Surrogate-model predictions

Crystal; Space group; System; Functional; Remark; Result
monoclinic hafnium oxide; -; nearest-neighbor Fe_i–Y_Hf pair; ML-estimated DFT-HSE06; shallow levels aren't counted; (2-/3-) triple acceptor level above the valence band 5.68 eV
4H-silicon carbide; P63mc; nearest-neighbor Fe_i–S_C pair; ML-predicted DFT-HSE06; shallow levels aren't counted; (+/0) donor level above the valence band 2.56 eV